Estimated by a model fitted to DFT

Calculations on Pnma TiSi(110) on Fm-3m Ag(100) with estimated r2SCAN+rVV10 yield a work per unit area to separate the interface into two free surfaces of 2.01 J/m².